Crystal; Functional; Remark; Formation energy [eV/atom]
glassy aluminum lithium oxynitride (Al₀.₉₆Li₀.₀₄O₁.₀₉₈N₀.₂₄₁); ML-r2SCAN+rVV10; a learned potential made the glass; -2.83
glassy S₀.₅₉Ge₀.₃₆As₀.₀₅; ML-r2SCAN+rVV10; a learned potential made the glass; -0.23
glassy Se₀.₄₄Te₀.₃₃Ge₀.₂₃; ML-r2SCAN+rVV10; a learned potential made the glass; -0.08
glassy hafnium aluminum silicon oxynitride (Hf₀.₅₄Al₀.₂₃Si₀.₂₃O₁.₇₂N₀.₁₁); ML-r2SCAN+rVV10; a learned potential made the glass; -3.30
glassy Te₀.₄Ge₀.₃₅Se₀.₂₅; ML-r2SCAN+rVV10; a learned potential made the glass; -0.03
amorphous Ag16Te57O27; ML-r2SCAN+rVV10; a learned potential made the glass; -0.24
glassy Si₀.₈₂Ba₀.₁₈O₁.₈₂; ML-r2SCAN+rVV10; a learned potential made the glass; -3.06
glassy Hf₀.₅₂Si₀.₂₆Ta₀.₂₂O₂.₁₁; ML-r2SCAN+rVV10; a learned potential made the glass; -3.34
glassy As₀.₇₁Ge₀.₂₅P₀.₀₄; ML-r2SCAN+rVV10; a learned potential made the glass; 0.07
glassy silicon aluminum oxynitride (Si₀.₆₄Al₀.₃₆O₁.₀₈₇N₀.₄₈₈); ML-r2SCAN+rVV10; a learned potential made the glass; -2.37
glassy Nb₀.₅₂Ta₀.₄₈Ox; ML-r2SCAN+rVV10; a learned potential made the glass; -2.92
glassy silicon aluminum oxynitride (Si₀.₉₅Al₀.₀₅O₁.₀₀₈N₀.₆₄₅); ML-r2SCAN+rVV10; a learned potential made the glass; -2.12
glassy B₀.₅₉Ti₀.₂₁Al₀.₂O₁.₆; ML-r2SCAN+rVV10; a learned potential made the glass; -2.81
melt-quenched amorphous Ni₀.₄₂B₀.₃₃Co₀.₂₅; ML-r2SCAN; a learned potential made the glass; -0.08
glassy Te₀.₃₉Sb₀.₃₁Se₀.₃; ML-r2SCAN+rVV10; a learned potential made the glass; -0.06
amorphous Ge37Si19S31Te13; ML-r2SCAN+rVV10; a learned potential made the glass; -0.16
glassy Si₀.₆₅Ti₀.₃Al₀.₀₅O₁.₉₈; ML-r2SCAN+rVV10; a learned potential made the glass; -3.05
amorphous Ti79Si21 oxide; ML-r2SCAN+rVV10; a learned potential made the glass; -3.21
glassy As₀.₈₆Al₀.₁₄; ML-r2SCAN+rVV10; a learned potential made the glass; -0.15
glassy Ta₀.₇₆Bi₀.₁₈W₀.₀₆O₂.₃₅; ML-r2SCAN+rVV10; a learned potential made the glass; -2.76
glassy Se₀.₄₇Sb₀.₄₅Si₀.₀₈; ML-r2SCAN+rVV10; a learned potential made the glass; -0.14
amorphous In51Sn25Al24 oxide; ML-r2SCAN+rVV10; a learned potential made the glass; -2.09
glassy Hf₀.₆₆Zr₀.₁₈Si₀.₁₆Ox; ML-r2SCAN+rVV10; a learned potential made the glass; -3.59
glassy bismuth silicon oxynitride (Bi₀.₆Si₀.₄O₀.₆₈N₀.₆₈); ML-r2SCAN+rVV10; a learned potential made the glass; -1.32